# Learned estimates of DFT results for materials that may not exist

crystal	space group	system	method	energy cost of swapping two nearby atoms [eV]
Sr2YPaO6	P2_1/c	Pa_Sr + Sr_Pa antisite pair, charge: 0	ML-r2SCAN+U	2.0
LaPd2Zn2	C2/m	La_Pd + Pd_La antisite pair, charge: 0	ML-r²SCAN	2.6